According to ML-r²SCAN, HfSeS (space group Imma, No. 74) has a shear elastic modulus of 29.3 GPa.
According to ML-r²SCAN+rVV10 with HSE06 band edges, a Pd (111) coating on paratellurite-type TeO2 (100) has a Schottky barrier to the conduction band of 2.15 eV.